Surrogate-model predictions for materials that may not exist (not calculations)

ML-r²SCAN+rVV10 shifted to the HSE06 gap run on PmSe3Y (space group R3c) finished: direct absorption edge (α = 1 μm⁻¹) = 3.0 eV
ML-r²SCAN shifted to the HSE06 gap run on F8KSiTl2 (space group P2/m) finished: direct absorption edge (α = 1 μm⁻¹) = 2.5 eV
ML-r²SCAN+rVV10 shifted to the HSE06 gap run on H13IO4Sn13 (space group P-1) finished: direct absorption edge (α = 1 μm⁻¹) = 2.1 eV
ML-r²SCAN+U+rVV10 shifted to the HSE06 gap run on F6MgPb (space group P-31m) finished: direct absorption edge (α = 1 μm⁻¹) = 5.4 eV